- Mg₂Se₃ (C2/c, no. 15): ML-r2SCAN+rVV10 heat capacity per unit mass at constant volume and 298 K 0.414 kJ/(kg K)
- SiPd₃ (I4/mmm, no. 139): ML-r²SCAN heat capacity per unit mass at constant volume and 298 K 0.267 kJ/(kg K)
- C₁₅H₉NO₂ (P1̄, no. 2): ML-r²SCAN heat capacity per unit mass at constant volume and 298 K 1.04 kJ/(kg K)
- L12 ScRh₃: ML-r²SCAN heat capacity per unit mass at constant volume and 298 K 0.266 kJ/(kg K)
- AlSc₃N₄ (Cm, no. 8): ML-r²SCAN heat capacity per unit mass at constant volume and 298 K 0.661 kJ/(kg K)
- wurtz-kesterite Ag₂CdSnS₄: ML-r²SCAN heat capacity per unit mass at constant volume and 298 K 0.321 kJ/(kg K)
- Mg₅Al₆O₁₄ (P1̄, no. 2): ML-r²SCAN heat capacity per unit mass at constant volume and 298 K 0.839 kJ/(kg K)
- SrCrSe₂Cl (P1̄, no. 2): ML-r2SCAN+rVV10 heat capacity per unit mass at constant volume and 298 K 0.353 kJ/(kg K)
- Er₂MgTe₄ (Fd3̄m, no. 227): ML-r2SCAN+rVV10 heat capacity per unit mass at constant volume and 298 K 0.193 kJ/(kg K)
- Mn₂Al₂As₂RhO₁₄ (P3̄1c, no. 163): ML-r2SCAN+U heat capacity per unit mass at constant volume and 298 K 0.567 kJ/(kg K)
- Ba₄In₂Te₂Se₅ (P4/mbm, no. 127): ML-r2SCAN+rVV10 heat capacity per unit mass at constant volume and 298 K 0.222 kJ/(kg K)
- Sr₂SnSe₂S₂ (P2₁/m, no. 11): ML-r2SCAN+rVV10 heat capacity per unit mass at constant volume and 298 K 0.321 kJ/(kg K)